Estimated by a model fitted to DFT

[ML-predicted r2SCAN+rVV10] Fm-3m Al(100) on Pna21 BeSiN2(100) (remark: this method failed a lab check: work of separation): interface separation energy = 2.08 J/m²
[ML-predicted r2SCAN+rVV10] Fm-3m SrO(100) on P21/m PbTi3O7(001): interface separation energy = 1.19 J/m²
[ML-predicted r2SCAN+rVV10] C15 LuIr₂(100)/rhombohedral Bi₄Se₃(0001) stack: interface separation energy = 2.04 J/m²
[ML-predicted r2SCAN+rVV10] bcc Na(110)/hexagonal Ti(101̄1) stack: interface separation energy = 1.2 J/m²